Estimated by a model fitted to DFT

compound & method & remark & result \\
\hline
Fm-3m TbAs(100) on I-43d Y2C3(100) & ML-r2SCAN+rVV10 & - & ideal work of separation (W$_{sep}$) 1.5 J m⁻² \\
Fd-3m YIr2(110) on Fm-3m Co(110) & ML-r2SCAN+rVV10 & - & ideal work of separation (W$_{sep}$) 3.6 J m⁻² \\
SrGa$_4$O$_7$ (100) (C2/c) on top of GaO$_2$H (100) (Pnma) & ML-r2SCAN+rVV10 & - & ideal work of separation (W$_{sep}$) 1.4 J m⁻² \\
MoO$_2$ (001) (P4$_2$/mnm) on top of ScAlN$_2$ (010) (Pmc2$_1$) [wurtzite (10-10)] & ML-r2SCAN+rVV10 & this method failed a lab check: work of separation & ideal work of separation (W$_{sep}$) 2.8 J m⁻² \\
LaZn$_5$ (10$\bar{1}$0) (P6/mmm) on top of BaO (100) (Fm$\bar{3}$m) & ML-r2SCAN+rVV10 & this method failed a lab check: work of separation & ideal work of separation (W$_{sep}$) 0.9 J m⁻² \\
Os (0001) on top of B-terminated MgB$_2$ (0001) & ML-r2SCAN+rVV10 & this method has passed no lab check, and failed one on pairs that react & separation work 5.6 J m⁻² \\
TaAs (001) (I4$_1$md) on top of Cu$_{15}$Si$_4$ (100) (I$\bar{4}$3d) & ML-r2SCAN+rVV10 & - & ideal work of separation (W$_{sep}$) 4.2 J m⁻² \\
Rh (001) on top of TiO2-terminated BaTiO$_3$ (001) & ML-r2SCAN+rVV10 & this method failed a lab check: a work of adhesion's change between two substrates & separation work 1.9 J m⁻² \\
Bi$_4$Se$_3$ (0001) (R$\bar{3}$m) on top of ThN (110) (Fm$\bar{3}$m) & ML-r2SCAN+rVV10 & - & ideal work of separation (W$_{sep}$) 2 J m⁻² \\
MgBr$_2$ (0001) (P$\bar{3}$m1) on top of ZnTiO$_3$ (0001) (R$\bar{3}$) & ML-r2SCAN+rVV10 & - & ideal work of separation (W$_{sep}$) 0.3 J m⁻² \\
Co$_2$B (110) (I4/mcm) on top of TiB (001) (Pnma) & ML-r2SCAN+rVV10 & - & ideal work of separation (W$_{sep}$) 4.5 J m⁻² \\
F-43m GaAs(100) on P4/nmm CaHBr(001) & ML-r2SCAN+rVV10 & - & ideal work of separation (W$_{sep}$) 0.3 J m⁻² \\
LiZn (110) (Fd$\bar{3}$m) on top of CdGeAs$_2$ (101) (I$\bar{4}$2d) & ML-r2SCAN+rVV10 & this method failed a lab check: work of separation & ideal work of separation (W$_{sep}$) 1.3 J m⁻² \\
DyH$_2$ (111) (Fm$\bar{3}$m) on top of TiC (100) (Fm$\bar{3}$m) & ML-r2SCAN+rVV10 & - & ideal work of separation (W$_{sep}$) 2.1 J m⁻² \\
LiC (101) (Immm) on top of Na$_2$S (111) (Fm$\bar{3}$m) & ML-r2SCAN+rVV10 & - & ideal work of separation (W$_{sep}$) 0.4 J m⁻² \\
I41md NbAs(103) on Cmcm Pd3S(111) & ML-r2SCAN+rVV10 & - & ideal work of separation (W$_{sep}$) 2.5 J m⁻² \\
KNdS$_2$ (10$\bar{1}$4) (R$\bar{3}$m) on top of Cu$_2$ZnSiTe$_4$ (110) (I$\bar{4}$2m) & ML-r2SCAN+rVV10 & - & ideal work of separation (W$_{sep}$) 0.5 J m⁻² \\
BaAg$_2$ (112) (Imma) on top of Ag$_2$BaGeS$_4$ (110) (I$\bar{4}$2m) & ML-r2SCAN+rVV10 & this method failed a lab check: work of separation & ideal work of separation (W$_{sep}$) 1.6 J m⁻² \\
ScSe (100) (Fm$\bar{3}$m) on top of LuIr$_2$ (111) (Fd$\bar{3}$m) & ML-r2SCAN+rVV10 & - & ideal work of separation (W$_{sep}$) 2.7 J m⁻² \\
P63/mmc Os(10-10) on P63/mmc CrSb(10-10) & ML-r2SCAN+rVV10 & - & ideal work of separation (W$_{sep}$) 3.7 J m⁻² \\
Pa (101) (I4/mmm) on top of AlInP$_2$ (100) (P$\bar{4}$m2) [zincblende (110)] & ML-r2SCAN+rVV10 & this method failed a lab check: work of separation & ideal work of separation (W$_{sep}$) 2.4 J m⁻² \\
TaRu (101) (P4/mmm) on top of NaMgAs (001) (P4/nmm) & ML-r2SCAN+rVV10 & this method failed a lab check: work of separation & ideal work of separation (W$_{sep}$) 0.9 J m⁻² \\
InGaP$_2$ (112) (P$\bar{4}$m2) [zincblende (110)] on top of VFeSb (110) (F$\bar{4}$3m) & ML-r2SCAN+rVV10 & - & ideal work of separation (W$_{sep}$) 2.5 J m⁻² \\
V$_3$S (110) (I$\bar{4}$2m) on top of NbRu (101) (P4/mmm) & ML-r2SCAN+rVV10 & - & ideal work of separation (W$_{sep}$) 3.9 J m⁻² \\